| compound | space group | theory | absorption threshold for vertical transitions at α = 1 μm⁻¹ [eV] |
|---|---|---|---|
| Mg2NiBr6 (magnesium nickel bromide) | #12 | ML-r²SCAN+U+rVV10 shifted to the HSE06 gap | 3.89 |
| C32H30Ag2N4O8 | #2 | ML-r²SCAN+rVV10 shifted to the HSE06 gap | 3.44 |
| nickel(II) tungstate (NiWO4) | #13 | ML-r²SCAN+U shifted to the HSE06 gap | 4.20 |
| Sc2PRhSe7 | P1 | ML-r²SCAN+rVV10 shifted to the HSE06 gap | 1.79 |
| Tb(ClO3)3 | P21/c | ML-r²SCAN shifted to the HSE06 gap | 6.50 |
| Tl3Bi2F9 (thallium bismuth fluoride) | #150 | ML-r²SCAN+rVV10 shifted to the HSE06 gap | 5.06 |
| Cs8Al2O7 (cesium aluminum oxide) | #162 | ML-r²SCAN+rVV10 shifted to the HSE06 gap | 3.78 |
| La4MnS7 | Cm | ML-r²SCAN shifted to the HSE06 gap | 2.61 |